A fitted model's guesses for real and hypothetical materials.

Crystal; Symmetry; Case; Theory; Result
Ga4Se2S; #58; temperature: 300; ML-r²SCAN+rVV10; lattice contribution to the thermal conductivity at 300 K (directional average, single isotope per element, r2SCAN + BTE) 1.6 W m-1 K-1
Be2VP2O8; #14; T/K = 300; ML-r²SCAN+U; lattice contribution to thermal conductivity in the isotopically pure limit 17 W m-1 K-1
MgCa3O4; #65; T/K = 300; ML-r2SCAN meta-GGA; lattice contribution to thermal conductivity in the isotopically pure limit 7 W m-1 K-1
BeMgTe2; #26; T/K = 300; ML-r²SCAN+rVV10; lattice contribution to thermal conductivity in the isotopically pure limit 16 W m-1 K-1
SeO3; #14; T/K = 300; ML-r²SCAN+rVV10; lattice contribution to thermal conductivity in the isotopically pure limit 4 W m-1 K-1
TiAlScCdO6; #33; -; ML-r2SCAN meta-GGA; lattice contribution to the thermal conductivity at 300 K (directional average, single isotope per element, r2SCAN + BTE) 4 W m-1 K-1
Ca2Sn7O16; R-3; at 300 K; ML-r2SCAN meta-GGA; lattice contribution to thermal conductivity in the isotopically pure limit 6 W m-1 K-1
PdAs2O7; #14; T/K = 300; ML-r2SCAN meta-GGA; lattice contribution to thermal conductivity in the isotopically pure limit 6 W m-1 K-1
La3CuGeSe7; P1; at 300 K; ML-r2SCAN meta-GGA; lattice contribution to thermal conductivity in the isotopically pure limit 1.5 W m-1 K-1
ordered Mg0.5Hg0.5BeSe2; #121; -; ML-r²SCAN+rVV10; lattice contribution to the thermal conductivity at 300 K (directional average, single isotope per element, r2SCAN + BTE) 4 W m-1 K-1
K2Te5; #36; -; ML-r²SCAN+rVV10; lattice contribution to the thermal conductivity at 300 K (directional average, single isotope per element, r2SCAN + BTE) 0.5 W m-1 K-1
Rb3AuGa4; Pmmn; at 300 K; ML-r2SCAN meta-GGA; lattice contribution to thermal conductivity in the isotopically pure limit 0.6 W m-1 K-1